Task: estimate the ML-DFT (r2SCAN) result for W with Tl in solid solution (600 K).
Answer: Gibbs free energy of grain boundary segregation -1.89 eV

Task: estimate the ML-DFT (r2SCAN) result for Sc3Ru2Cu [P4/mmm].
Answer: estimated bandgap 0.00 eV

Task: estimate the ML-DFT (r2SCAN) result for Ga1 Ir1 Se1 V1 [I$\bar{4}$m2, No. 119].
Answer: modulus of elasticity in shear 35.7 GPa

Task: estimate the ML-DFT (r2SCAN) result for Ce1 N4 Nb4 W1 [P3m1, No. 156].
Answer: compression modulus 262 GPa